Machine-learning estimates, not calculations

monoclinic HfS3(001) on top of hexagonal AgCoO2(0001); estimated r2SCAN+rVV10; work of separation 1.02 J/m²
Pm-3m TiRu(110) on P21/m TaSe3(001); estimated r2SCAN+rVV10; work of separation 2.44 J/m²
P63/mmc Dy(10-11) on F-43m BeSe(111)A; estimated r2SCAN+rVV10 (remark: this method failed a lab check: work of separation); work of separation 1.97 J/m²
P6/mmm CoSn(0001) on P4/nmm ZrSiS(001); estimated r2SCAN+rVV10; work of separation 1.41 J/m²
trigonal IrGe4(10-11) on top of rhombohedral KLaS2(10-14); estimated r2SCAN+rVV10 (remark: this method failed a lab check: work of separation); work of separation 0.69 J/m²
hexagonal Sr(0001) on top of B2 HoHg(100); estimated r2SCAN+rVV10; work of separation 1.71 J/m²
tetragonal Pb2ZrTiO6(110) [perovskite (100)] on top of cubic ZnFe2O4(100); estimated r2SCAN+rVV10; work of separation 2.13 J/m²
cubic CoAl(110) on top of B2 PrCd(111); estimated r2SCAN+rVV10; work of separation 2.46 J/m²